Estimated by a model fitted to DFT

Os (0001) grown on Nb3Te (100) by ML-predicted r²SCAN+rVV10 => work of separation (WoS) 4.42 J/m2
Ti2AlC (0001) grown on Pt2B (0001) by ML-predicted r²SCAN+rVV10 => work of separation (WoS) 6.14 J/m2
CuZn(110) on BaO(001) (rock salt structure) by ML-predicted r²SCAN+rVV10 (remark: this method failed a lab check: a work of adhesion's change between two substrates) => interfacial cleavage energy 0.86 J/m2
Fdd2 Ag2O3(010) on R-3m MgB9N(10-11) by ML-predicted r²SCAN+rVV10 => work of separation (WoS) 6.74 J/m2
Fe (100) grown on hexagonal Si3N4 (10-10) by ML-predicted r²SCAN+rVV10 (remark: this method failed a lab check: work of separation) => work of separation (WoS) 2.92 J/m2
AlF3 (01-12) grown on GaGeTe (0001) by ML-predicted r²SCAN+rVV10 => work of separation (WoS) 0.21 J/m2
P63/mmc Zn(0001) on Cmmm BiTi8O7(010) by ML-predicted r²SCAN+rVV10 => work of separation (WoS) 1.13 J/m2
Be(0001) on Ta2O5(111) (B-type pentoxide structure) by ML-predicted r²SCAN+rVV10 (remark: this method failed a lab check: a work of adhesion's change between two substrates) => interfacial cleavage energy 0.73 J/m2